Neural-network predictions for real and hypothetical materials (not calculations)

When rhombohedral CaSc2O(BO3)2 (#155) is calculated with ML-r²SCAN+U and HSE06, the static permittivity is 7. We ran ML-r²SCAN on monoclinic FrAs4O6Br (#11) and found that its static permittivity is 11. We ran ML-r²SCAN on orthorhombic cadmium stannate (#62) and found that its static permittivity is 12. When tetragonal Ni2W3N3O12F7 (#82) is calculated with ML-r²SCAN+U and HSE06, the static permittivity is 5.9. We ran ML-r²SCAN on NaCdSbS3 (C2/c) and found that its static permittivity is 14. When monoclinic BaZnGa4O8 (#4) is calculated with ML-r²SCAN, the static permittivity is 10. When BaTi6O13 (P-1) is calculated with ML-r²SCANh, the static permittivity is 47. We ran ML-r²SCAN on monoclinic C14H13PS (#4) and found that its static permittivity is 3.8. When orthorhombic SrScO(BO3) (#62) is calculated with ML-PBEsol+U, the static permittivity is 13. We ran ML-r²SCAN+U and r²SCAN+U+rVV10 on MgO2 (R-3m) and found that its static permittivity is 6.3. We ran ML-r²SCAN+U and HSE06 on rhombohedral BaFe2O(BO3)2 (#155) and found that its static permittivity is 7. We ran ML-r²SCAN on monoclinic MgHg2S3 (#9) and found that its static permittivity is 14. We ran ML-r²SCAN on Bi4V2O11 (Cm) and found that its static permittivity is 35. We ran ML-r²SCAN and r²SCAN+rVV10 on tetragonal CaZnCl4 (#88) and found that its static permittivity is 9. When monoclinic BaCaHfZrS6 (#4) is calculated with ML-r²SCAN, the static permittivity is 41. When triclinic SrCs2GeSeS3 (#1) is calculated with ML-r²SCAN and r²SCAN+rVV10, the static permittivity is 8.